Predictions of a model fitted to DFT for materials that may not exist (not first-principles results)

Fe3Si2Ru9W2 (P6_3mc) was studied in ML-DFT-r2SCAN, where its sunlight absorbed by an opaque piece equals 35.5 %.